Machine-learning estimates, not calculations

1. Pm-3n Mo3Ga(110) on Fm-3m Ir(110): estimated r2SCAN+rVV10 ideal work of separation (W_sep) 6.7 J m-2
2. P63/mmc palladium monotelluride (10-10) grown on Pbam Ru5Si3 (110): estimated r2SCAN+rVV10 ideal work of separation (W_sep) 2.5 J m-2
3. P212121 silver metasilicate (010) grown on P3121 beryllium fluoride (10-10): estimated r2SCAN+rVV10 ideal work of separation (W_sep) 1.3 J m-2
4. P63/mcm Zr5Si3 (10-10) grown on Fm-3m gold (110): estimated r2SCAN+rVV10 ideal work of separation (W_sep) 3.8 J m-2
5. P63mc CdSe(11-20) on P63/m AcCl3(10-10): estimated r2SCAN+rVV10 ideal work of separation (W_sep) 0.3 J m-2
6. magnesium (0001)/C49-type hafnium disilicide (101): estimated r2SCAN+rVV10 (remark: this method has passed no lab check, and failed one on pairs that react) separation work 1.8 J m-2
7. I4/mmm tungsten disilicide (101) grown on Cmcm BaPd (010): estimated r2SCAN+rVV10 ideal work of separation (W_sep) 1.9 J m-2
8. Pm-3m Sr3BiN (110) grown on R-3m RbLuSe2 (10-14): estimated r2SCAN+rVV10 ideal work of separation (W_sep) 0.5 J m-2
9. Pm-3n Nb3Te (100) grown on Fm-3m calcium oxide (100): estimated r2SCAN+rVV10 (remark: this method failed a lab check: work of separation) ideal work of separation (W_sep) 1.2 J m-2
10. Pm-3m CoGa (111) grown on P-62m Pd2Ge (10-10): estimated r2SCAN+rVV10 ideal work of separation (W_sep) 3.5 J m-2
11. Pm-3m TbMg (111) grown on Pmmn Cu3Al (100): estimated r2SCAN+rVV10 ideal work of separation (W_sep) 2.6 J m-2
12. P-3m1 lanthanum oxide (01-11) grown on R-3m RbYS2 (0001): estimated r2SCAN+rVV10 ideal work of separation (W_sep) 0.2 J m-2
13. rhodium (001)/matlockite-type lanthanum oxybromide (001): estimated r2SCAN+rVV10 (remark: this method failed a lab check: a work of adhesion's change between two substrates) separation work 0.8 J m-2
14. P4/mmm titanium aluminide (001) grown on F-43m zinc sulfide (110): estimated r2SCAN+rVV10 (remark: this method failed a lab check: work of separation) ideal work of separation (W_sep) 2.8 J m-2
15. P63mc molybdenum mononitride (10-10) grown on Cmc21 strontium bismuth tantalate (100): estimated r2SCAN+rVV10 (remark: this method failed a lab check: work of separation) ideal work of separation (W_sep) 1.6 J m-2
16. Im-3m Na(110) on Fm-3m ScB12(100): estimated r2SCAN+rVV10 ideal work of separation (W_sep) 1.5 J m-2
17. Cmcm indium phosphate (010) grown on I41/amd titanium dioxide (101): estimated r2SCAN+rVV10 ideal work of separation (W_sep) 0.7 J m-2
18. Fm-3m lanthanum antimonide (100) grown on Fm-3m magnesium oxide (100): estimated r2SCAN+rVV10 (remark: this method failed a lab check: work of separation) ideal work of separation (W_sep) 0.5 J m-2
19. Fm-3m gold (111) grown on Pnma scandium aluminate (001): estimated r2SCAN+rVV10 (remark: this method failed a lab check: work of separation) ideal work of separation (W_sep) 0.9 J m-2
20. I4/mmm indium (101) grown on R-3m RbTmS2 (10-14): estimated r2SCAN+rVV10 (remark: this method failed a lab check: work of separation) ideal work of separation (W_sep) 0.7 J m-2
21. P63/mmc vanadium phosphide (10-10) grown on Pa-3 palladium diantimonide (100): estimated r2SCAN+rVV10 ideal work of separation (W_sep) 1.4 J m-2
22. I4/mmm Y2BiO2 (101) grown on R-3m PtTe (0001): estimated r2SCAN+rVV10 ideal work of separation (W_sep) 0.9 J m-2
23. Ba(110) on BaO-ended BaZrO3(001) (cubic perovskite structure): estimated r2SCAN+rVV10 (remark: this method failed a lab check: a work of adhesion's change between two substrates) separation work 0.7 J m-2
24. P4/mmm CoPt (101) grown on P63/mmc hafnium (0001): estimated r2SCAN+rVV10 ideal work of separation (W_sep) 5.1 J m-2